Machine-learning estimates, not calculations

| Crystal | Functional | Interfacial work of separation [J m-2] |
|---|---|---|
| Heusler Co2MnGe(110)/fcc Cu(110) interface | ML-predicted r²SCAN+rVV10 | 3.3 |